# ML estimates

With ML-r2SCAN with HSE06 band edges, we obtain for Y on Ba's site in Ba3CaMgSnO9 (P21/m) (remark: further charges may be stable) an E(0/+1) - E_VBM of 3.0 eV.